Output of a DFT surrogate for materials that may not exist.

Calculations on the (100) surface of Li3In3PaTe4Se4 (P-4) with ML-r2SCAN+rVV10 yield a surface formation energy of 0.5 J/m².
With ML-r2SCAN+rVV10, we obtain for the (01-1) surface of Rb4Re6(CN)4O9 (P-1) a surface formation energy of 0.4 J/m².
With ML-r2SCAN+rVV10, we obtain for the (100) face of Ba2TeO5 (No. 15) a surface formation energy of 0.8 J/m².
Calculations on the (110) face of Ra8Pd23RuO32 (No. 119) with ML-r²SCAN yield a surface formation energy of 1.3 J/m².
With ML-r²SCAN, we obtain for the (103) face of Cu2SrSnSe4 (No. 121) a surface formation energy of 0.4 J/m².
With ML-r²SCAN, we obtain for the (11-20) face of Sr6In2Ge6O21 (No. 160) a surface formation energy of 1.2 J/m².
Calculations on the (110) surface of CsRa2Co2F9 (Imm2) with ML-r2SCAN+U yield a surface formation energy of 0.5 J/m².
With ML-r²SCAN, we obtain for the (010) face of LiAl3Si2Te6Se2 (No. 2) a surface formation energy of 0.2 J/m².